## tetragonal Y2Pt2In (space group P4/mbm, #127)
ML-DFT (r2SCAN) results
bulk resistivity at room temperature: 35 micro-ohm cm